Surrogate-model predictions

crystal  method  remark  work of separation [J/m²]
cubic TiN(100) on a SiC(100) [F-43m] substrate  surrogate r2SCAN+rVV10  this method failed a lab check: work of separation  3
cubic YB6(110) on a cubic NiAl(110) substrate  surrogate r2SCAN+rVV10  -  2.8
P6/mmm YCu5(11-21) on Pnma IrSi(101)  surrogate r2SCAN+rVV10  -  3.2
I4/m Nb5Se4(100) on I41/amd Sn(101)  surrogate r2SCAN+rVV10  -  0.4
bcc Nb(100) on a monoclinic TiS3(001) substrate  surrogate r2SCAN+rVV10  this method failed a lab check: work of separation  3.8
tetragonal CuGaTe2(110) on a cubic Ag2O(110) substrate  surrogate r2SCAN+rVV10  -  0.9
Pm-3m YB6(111) on P-6m2 NbN(10-10)  surrogate r2SCAN+rVV10  -  1.9
Ta(110)/RuO2(100) interface  surrogate r2SCAN+rVV10  this method has passed no lab check, and failed one on pairs that react  5.2
SiO2(001) [P41212] on a half-Heusler NdPdBi(110) substrate  surrogate r2SCAN+rVV10  -  1.8
hexagonal Tm(10-10) on a tetragonal Sr3Ti2O7(001) substrate  surrogate r2SCAN+rVV10  this method failed a lab check: work of separation  1.7
δ-UO3(100) on a tetragonal BaMoO4(001) substrate  surrogate r2SCAN+rVV10  -  1
I4/mmm WSi2(001) on R-3m CuGaO2(01-12)  surrogate r2SCAN+rVV10  this method failed a lab check: work of separation  1.7
orthorhombic NiSi(001) on a cubic Co2MnSi(111) substrate  surrogate r2SCAN+rVV10  -  4.3
antiperovskite Ti3InN(111) on a trigonal PtSe2(0001) substrate  surrogate r2SCAN+rVV10  -  1.9
rhombohedral NaInSe2(10-11) on a trigonal Ac2O3(01-11) substrate  surrogate r2SCAN+rVV10  -  1.1
cubic NbO(100) on a tetragonal Sr2Nb5O9(001) substrate  surrogate r2SCAN+rVV10  -  3.7
Fm-3m PtSn2(110) on Pnma LaGaO3(100)  surrogate r2SCAN+rVV10  this method failed a lab check: work of separation  0.7
P-3m1 Ta2C(0001) on Fm-3m NaF(100)  surrogate r2SCAN+rVV10  this method failed a lab check: work of separation  0.4
fcc Al(111) on a CsCl-type YbPd(111) substrate  surrogate r2SCAN+rVV10  -  3.1
ZrSi2-type HfGe2(010) on a paraelectric BaAl2O4(0001) substrate  surrogate r2SCAN+rVV10  this method failed a lab check: work of separation  1.5
rhombohedral NiS(11-20) on a hexagonal Be(0001) substrate  surrogate r2SCAN+rVV10  -  1.9
cubic antiperovskite Ca3PN(100) on an orthorhombic SrCaSi(100) substrate  surrogate r2SCAN+rVV10  -  1.4
orthorhombic Cu2SnTe3(010) on an orthorhombic SrN6(113) substrate  surrogate r2SCAN+rVV10  this method failed a lab check: work of separation  0.3
hexagonal Sr(0001) on a cubic SrO(100) substrate  surrogate r2SCAN+rVV10  this method failed a lab check: work of separation  0.5
Pd(111)/MoB(110) interface  surrogate r2SCAN+rVV10  this method has passed no lab check, and failed one on pairs that react  4
tetragonal MnPd(110) on a tetragonal VNi3(001) substrate  surrogate r2SCAN+rVV10  -  4.1
rhombohedral KErS2(0001) on an orthorhombic BaTiO3(100) substrate  surrogate r2SCAN+rVV10  -  0.6
fcc Au(110) on an orthorhombic Co2Si(101) substrate  surrogate r2SCAN+rVV10  -  3.1
hexagonal MgB2(0001) on an orthorhombic Ru4Si3(001) substrate  surrogate r2SCAN+rVV10  -  4.4
P213 RuSi(100) on F-43m BP(100)  surrogate r2SCAN+rVV10  -  4.7
cubic Fe(110) on a hexagonal Pt2B(0001) substrate  surrogate r2SCAN+rVV10  -  4.1
tetragonal CoPt(101) on a tetragonal Th2N2Te(101) substrate  surrogate r2SCAN+rVV10  this method failed a lab check: work of separation  1.2